Surrogate-model predictions

Q: What does ML-predicted HSE06 give for the S_Ge-O_i pair in germanium (remark: shallow levels aren't counted)?
A: The thermodynamic +2/+1 level above the valence band is 0.28 eV.

Task: estimate the estimated HSE06 result for Cl on O's site next to a vacancy of O in C-type Sc2O3 (remark: shallow levels aren't counted).
Answer: 0/-1 level relative to the VBM 5.32 eV

Q: What does ML-predicted HSE06 give for a complex of a Ge atom occupying an Al site and interstitial Cu in alpha-Al2O3 [R-3c] (remark: shallow levels aren't counted)?
A: The transition level above valence band (+4/+3) is 0.25 eV.

Q: What does ML-HSE06 give for a pair made of interstitial vanadium and a Sb-site vacancy in gallium antimonide (remark: shallow levels aren't counted)?
A: The acceptor level (0/-) above Ev is 0.6 eV.

Q: What does estimated HSE06 give for Be on Si's site next to Ga on Si's site in quartz (SiO2) [P3221] (remark: shallow levels aren't counted)?
A: The transition level for +1/0 relative to the VBM is 0.27 eV.

Task: estimate the estimated HSE06 result for As on O's site next to interstitial N in HfZrO4 [Pc] (an ordered alloy) (remark: shallow levels aren't counted).
Answer: ε(0/-2) above the valence band maximum 3.16 eV

Task: estimate the ML-estimated HSE06 result for Re on Zn's site next to Sc on Ga's site in crystalline InGaZnO4, with Ga and Zn ordered in rows (remark: shallow levels aren't counted).
Answer: +2/+1 level relative to the VBM 2.61 eV

Task: estimate the estimated HSE06 result for the Cl_i defect adjacent to Ca occupying one Ga site in wurtzite GaN [P63mc] (remark: shallow levels aren't counted).
Answer: transition level above valence band (+1/0) 0.29 eV